Estimates, from a fitted model

Per our discussion, Er3Eu5O12 has an ML-estimated rigidity modulus of 59 GPa.